# Learned estimates of DFT results for possibly hypothetical materials (not simulated directly)

- Cd5Te4S in Imm2, (010) surface: ML-r2SCAN+rVV10 ionization potential (IP) 5.6 eV